Machine-learning estimates, not calculations

Task: estimate the ML-estimated HSE06 result for Ti on C's site next to interstitial O in 4H-SiC (P63mc).
Answer: complex binding energy (positive if bound) for (Ti_C-O_i) (q = +1) from Ti_C (q = +1) + O_i (q = 0) 1.57 eV

Task: estimate the estimated HSE06 result for the B-I pair (B_Hf–I_O) in monoclinic HfO2.
Answer: complex binding energy (positive if bound) for neutral pair from neutral constituents 6.87 eV